Estimated by a model fitted to DFT

formula; theory; remark; interfacial work of separation [J/m^2]
Ni2B(101) (I4/mcm) deposited on ZnSnAs2(110) (I-42d); surrogate r2SCAN+rVV10; this method failed a lab check: work of separation; 2.5
P63/mmc V2AlC(0001) on Fm-3m SrS(100); surrogate r2SCAN+rVV10; this method failed a lab check: work of separation; 1.3
SrMg2Bi2(0001) (P-3m1) deposited on NaBiO3(0001) (R-3); surrogate r2SCAN+rVV10; -; 1.9
AlP(111)B (F-43m) deposited on AlAs(111)A (F-43m); surrogate r2SCAN+rVV10; -; 2.8
YGe(001) (Cmcm) deposited on TiGa3(001) (I4/mmm); surrogate r2SCAN+rVV10; -; 2.1
CuAu(001) (P4/mmm) deposited on C(0001) (P63/mmc); surrogate r2SCAN+rVV10; -; 0.8
IrGe4(10-10) (P3121) deposited on Rb2HgO2(101) (I4/mmm); surrogate r2SCAN+rVV10; this method failed a lab check: work of separation; 1.2
Fm-3m Al(110) on C2/c Pd5B2(100); surrogate r2SCAN+rVV10; -; 3.9